Estimates from a network trained on simulations for possibly hypothetical materials.

According to ML-HSE, RhAuLi<sub>2</sub>S<sub>4</sub> (space group #10) has a formation energy of -0.75 eV/atom.